Approximate values from a learned model for known or invented materials (not calculations).

CaMgZn2Ga4 in Amm2 by ML-DFT-r2SCAN -> −ε_1/ε_2 at 633 nm 0.3
Zn₃La₂Ge₃ in P1̄, no. 2 by ML-DFT-r2SCAN -> −ε_1/ε_2 at 633 nm 0.0
MgAl2Hf3N6 in F222 by ML-DFT-r2SCAN -> −ε_1/ε_2 at 633 nm 0.2
SnIr₄Ca₂Ge₃ in P4̄m2, no. 115 by ML-DFT-r2SCAN -> −ε_1/ε_2 at 633 nm 0.3
Pd₇Fe₄Al₁₀TiCa₇ in P6̄2m, no. 189 by ML-DFT-r2SCAN -> −ε_1/ε_2 at 633 nm 0.3
GaPd₃Au₂ in Pmc2₁, no. 26 by ML-DFT-r2SCAN -> −ε_1/ε_2 at 633 nm 0.5
Au₂TbGe in P1̄, no. 2 by ML-DFT-r2SCAN -> −ε_1/ε_2 at 633 nm 0.0
ZrMg₂Sc₃ in P4/mmm, no. 123 by ML-DFT-r2SCAN -> −ε_1/ε_2 at 633 nm 0.2
Ga₆InCaBa₁₀ in P1, no. 1 by ML-DFT-r2SCAN -> −ε_1/ε_2 at 633 nm 0.2
TiMg₆O in I4/mmm, no. 139 by ML-DFT-r2SCAN -> −ε_1/ε_2 at 633 nm 0.6
RuCo₃Ta₂ in P6₃/mmc, no. 194 by ML-DFT-r2SCAN -> −ε_1/ε_2 at 633 nm 0.0
RhCo₉Ti₂ in P4/mmm, no. 123 by ML-DFT-r2SCAN -> −ε_1/ε_2 at 633 nm 0.1